These calculated values have been blurred a little, so none is exact.

Turning to the F–Ge complex (F_O–Ge_Y) in cubic Y2O3, the approximate hybrid DFT (HSE06) binding energy Eb (positive if bound) for neutral pair from neutral constituents amounts to about 3.0 eV.
When the Ga–Li complex (Ga_Al–Li_Al) in AlN is treated with approximate hybrid DFT (HSE06), the binding energy Eb (positive if bound) for neutral pair from neutral constituents is about -0.4 eV.
The approximate hybrid DFT (HSE06) binding energy Eb (positive if bound) for neutral pair from neutral constituents for the vacancy–H complex (V_O–H_i) in α-quartz GeO2 (P3_121, No. 152) is 0.53 eV.
In approximate hybrid DFT (HSE06), the binding energy Eb (positive if bound) for neutral pair from neutral constituents associated with the F–vacancy complex (F_O–V_Sr) in antiferrodistortive SrTiO3 (remark: sensitive to the host's soft mode; the perfect host can distort, which the reference lacks; the host may rearrange around v_Sr(0)) is about 2.44 eV.
Method: approximate hybrid DFT (HSE06); property: binding energy Eb (positive if bound) for neutral pair from neutral constituents; structure: the Ge–Mg complex (Ge_Ga–Mg_Ga) in beta-Ga2O3; value: about 3.94 eV.
Modelling the Ga–Ta complex (Ga_Sn–Ta_Sn) in cassiterite (SnO2) with approximate hybrid DFT (HSE06), one finds that the binding energy Eb (positive if bound) for neutral pair from neutral constituents is about 2.8 eV.
Property: binding energy Eb (positive if bound) for neutral pair from neutral constituents; system: the Al–Hf complex (Al_La–Hf_La) in A-type La2O3 (remark: a level of Hf_La(0) may be missing); approximate hybrid DFT (HSE06) value: 0.2 eV.
Applied to the F–Si complex (F_O–Si_Hf) in zircon-type HfSiO4, approximate hybrid DFT (HSE06) gives the binding energy Eb (positive if bound) for neutral pair from neutral constituents as about 2.08 eV.
Within approximate hybrid DFT (HSE06), the binding energy Eb (positive if bound) for neutral pair from neutral constituents for Si on In's site next to Si on In's site in CuAu-I ordered InGaAs2 (P-4m2, an ordered alloy) comes to about -0.08 eV.
